Ca$_2$Sr$_3$Cu$_3$ (space group #193) by ML-r2SCAN -> estimated band gap 0.0 eV
Mg16MnAl8Cu7Se32 (space group I-42m), neutral Cu vacancy, Cu-rich by ML-r2SCAN -> formation energy 0.1 eV
V$_3$Cr$_3$B$_4$ (space group #38) by ML-r2SCAN -> bulk modulus 292 GPa
Sr4Hf3SnO12 (space group P-1), N on O's site by ML-DD-RSH-CAM (remark: further charges may be stable) -> transition level above valence band (0/-1) 3.3 eV